# Predictions of a model fitted to DFT for real and hypothetical materials (not first-principles results)

[an ML model of a dielectric-dependent hybrid + spin-orbit coupling] NaTaO3/LaAlO3 on LSAT(001) (remark: this method failed a lab check): conduction band offset of LaAlO3 with respect to NaTaO3 = 1.3 eV
[an ML model of a dielectric-dependent hybrid + spin-orbit coupling] NaTaO3/Sr0.5Ca0.5Sn0.25Ti0.75O3 on SrHfO3(001) (remark: this method failed a lab check): conduction band offset of Sr0.5Ca0.5Sn0.25Ti0.75O3 with respect to NaTaO3 = -0.2 eV
[an ML model of a dielectric-dependent hybrid + spin-orbit coupling] β-Al1.5In0.25Ga0.25O3/β-Al0.75Ga1.25O3 on β-Al0.25Ga1.75O3(010) (remark: this method failed a lab check): conduction band offset of β-Al0.75Ga1.25O3 with respect to β-Al1.5In0.25Ga0.25O3 = -0.2 eV
[an ML model of a dielectric-dependent hybrid + spin-orbit coupling] Sr0.5Pb0.5Zr0.75Ti0.25O3/BaSn0.25Ti0.75O3 on SrTiO3(001) (remark: this method failed a lab check): conduction band offset of BaSn0.25Ti0.75O3 with respect to Sr0.5Pb0.5Zr0.75Ti0.25O3 = -0.9 eV
[an ML model of a dielectric-dependent hybrid + spin-orbit coupling] KTa0.75Nb0.25O3/SrZrO3 on GdScO3(001) (remark: this method failed a lab check): conduction band offset of SrZrO3 with respect to KTa0.75Nb0.25O3 = 2.1 eV
[an ML model of a dielectric-dependent hybrid + spin-orbit coupling] PbSnO3/BaHf0.5Sn0.5O3 interface, (001) orientation, at the in-plane lattice constant of SrSnO3 (remark: this method failed a lab check): conduction band offset of BaHf0.5Sn0.5O3 with respect to PbSnO3 = 2.8 eV
[an ML model of a dielectric-dependent hybrid + spin-orbit coupling] NaSbO3/SrSnO3 interface, (001) orientation, at the in-plane lattice constant of LSAT (remark: this method failed a lab check): conduction band offset of SrSnO3 with respect to NaSbO3 = 1.4 eV
[an ML model of a dielectric-dependent hybrid + spin-orbit coupling] KTa0.25Nb0.75O3/La0.5Y0.5Sc0.75In0.25O3 interface, (001) orientation, at the in-plane lattice constant of LaScO3 (remark: this method failed a lab check): conduction band offset of La0.5Y0.5Sc0.75In0.25O3 with respect to KTa0.25Nb0.75O3 = 3.3 eV
[an ML model of a dielectric-dependent hybrid + spin-orbit coupling] SrZrO3/La0.5Bi0.5Sc0.5In0.5O3 interface, (001) orientation, at the in-plane lattice constant of KTaO3 (remark: this method failed a lab check): conduction band offset of La0.5Bi0.5Sc0.5In0.5O3 with respect to SrZrO3 = -0.6 eV
[an ML model of a dielectric-dependent hybrid + spin-orbit coupling] β-Al0.5In0.25Ga1.25O3/β-AlLuO3 on β-AlIn0.5Ga0.5O3(010) (remark: this method failed a lab check): conduction band offset of β-AlLuO3 with respect to β-Al0.5In0.25Ga1.25O3 = 2.0 eV
[an ML model of a dielectric-dependent hybrid + spin-orbit coupling] β-In0.5Ga1.5O3/β-Ga2O3 on β-Al0.75In0.5Ga0.75O3(010) (remark: this method failed a lab check): conduction band offset of β-Ga2O3 with respect to β-In0.5Ga1.5O3 = 0.4 eV
[an ML model of a dielectric-dependent hybrid + spin-orbit coupling] KNb0.25Sb0.75O3/KNbO3 on KTa0.5Nb0.5O3(001) (remark: this method failed a lab check): conduction band offset of KNbO3 with respect to KNb0.25Sb0.75O3 = 0.3 eV
[an ML model of a dielectric-dependent hybrid + spin-orbit coupling] β-AlGaO3/β-Al0.75Ga1.25S3 on β-Ga2O3(010) (remark: this method failed a lab check): conduction band offset of β-Al0.75Ga1.25S3 with respect to β-AlGaO3 = -0.5 eV
[an ML model of a dielectric-dependent hybrid + spin-orbit coupling] Y0.5Bi0.5InO3/KTa0.25Nb0.75O3 interface, (001) orientation, at the in-plane lattice constant of BaTi0.5Ge0.5O3 (remark: this method failed a lab check): conduction band offset of KTa0.25Nb0.75O3 with respect to Y0.5Bi0.5InO3 = -1.9 eV
[an ML model of a dielectric-dependent hybrid + spin-orbit coupling] β-Al0.5In0.5GaO3/β-AlIn0.5Ga0.5O3 interface, (−201) orientation, at the in-plane lattice constant of β-AlGaO3 (remark: this method failed a lab check): conduction band offset of β-AlIn0.5Ga0.5O3 with respect to β-Al0.5In0.5GaO3 = 0.2 eV
[an ML model of a dielectric-dependent hybrid + spin-orbit coupling] BaTiO3/YSc0.5Lu0.5O3 interface, (001) orientation, at the in-plane lattice constant of PbHf0.5Sn0.5O3 (remark: this method failed a lab check): conduction band offset of YSc0.5Lu0.5O3 with respect to BaTiO3 = 3.3 eV